{"compound": "Hf1 Mg1 N2", "space_group": "I4₁/amd", "system": "C incorporated on the N sublattice", "method": "ML-r2SCAN with HSE06 band edges", "remark": "further charges may be stable", "acceptor ionization energy (0/-) [eV]": 0.58}
{"compound": "CsTbZnSe3", "space_group": "Cmcm", "system": "Li on Zn's site", "method": "ML-DFT-HSE06", "remark": "further charges may be stable; 4f levels left out", "acceptor ionization energy (0/-) [eV]": 0.24}
{"compound": "P6 Rb4 Se18 Th2", "space_group": "P-1", "system": "Bi incorporated on the Se sublattice", "method": "ML-r2SCAN+rVV10 with HSE06 band edges", "remark": "further charges may be stable", "acceptor ionization energy (0/-) [eV]": 1.29}
{"compound": "iron tetraphosphide", "space_group": "P2₁/c", "system": "C incorporated on the P sublattice", "method": "ML-r2SCAN with HSE06 band edges", "remark": "further charges may be stable", "acceptor ionization energy (0/-) [eV]": 0.80}
{"compound": "In2 P4 Sr3", "space_group": "Pnnm", "system": "Ge incorporated on the P sublattice", "method": "ML-DFT-HSE06", "remark": "further charges may be stable", "acceptor ionization energy (0/-) [eV]": 0.47}
{"compound": "Cu1 F1 Se1 Sr1", "space_group": "P4/nmm", "system": "S incorporated on the F sublattice", "method": "ML-r2SCAN with HSE06 band edges", "remark": "further charges may be stable", "acceptor ionization energy (0/-) [eV]": 0.08}
{"compound": "Ba2 O5 Y2", "space_group": "C2/m", "system": "Na incorporated on the Ba sublattice", "method": "ML-r2SCAN with HSE06 band edges", "remark": "further charges may be stable", "acceptor ionization energy (0/-) [eV]": 0.94}
{"compound": "cuprous thiocyanate", "space_group": "R3m", "system": "Si incorporated on the N sublattice", "method": "ML-DFT-HSE06", "remark": "further charges may be stable", "acceptor ionization energy (0/-) [eV]": 1.45}